Surrogate-model predictions

Calculations on a body-centered cubic V(100)/NaCl-type LiI(100) stack with ML-r2SCAN+rVV10 (remark: this method failed a lab check: work of separation) yield a work of separation of 0.65 J/m².
With ML-r2SCAN+rVV10, we obtain for a cubic HfRu(110)/β-Li3Sb(100) stack (remark: this method failed a lab check: work of separation) a work of separation of 1.87 J/m².
With ML-r2SCAN+rVV10, we obtain for a monoclinic Ta6S(10-1)/rhombohedral Fe2O3(01-12) stack (remark: this method failed a lab check: work of separation) a work of separation of 2.96 J/m².
With ML-r2SCAN+rVV10, we obtain for a tetragonal Pt3Ge(211)/hexagonal Mg(10-10) stack a work of separation of 3.23 J/m².
With ML-r2SCAN+rVV10, we obtain for Im-3m W(110) on P42/mnm CrO2(110) a work of separation of 2.77 J/m².
Calculations on an orthorhombic CuTe(001)/tetragonal GeO2(100) stack with ML-r2SCAN+rVV10 (remark: this method failed a lab check: work of separation) yield a work of separation of 0.26 J/m².
With ML-r2SCAN+rVV10, we obtain for P-6m2 NbN(10-10) on P63/mmc WSe2(0001) (remark: this method failed a lab check: work of separation) a work of separation of 0.45 J/m².
Calculations on a hexagonal BN(0001)/rhombohedral NaLuS2(10-14) stack with ML-r2SCAN+rVV10 yield a work of separation of 0.28 J/m².
With ML-r2SCAN+rVV10, we obtain for Pm-3m YbIn(100) on P4/nmm NdOCl(001) (remark: this method failed a lab check: work of separation) a work of separation of 0.66 J/m².
With ML-r2SCAN+rVV10, we obtain for a face-centered cubic Al(110)/face-centered cubic Pt(100) stack a work of separation of 4.8 J/m².
Calculations on a B3 AlSb(110)/orthorhombic ScAlO3(100) stack with ML-r2SCAN+rVV10 yield a work of separation of 0.91 J/m².
With ML-r2SCAN+rVV10, we obtain for P-6m2 NbN(10-10) on P63/mcm Y5Ge3(0001) a work of separation of 2.14 J/m².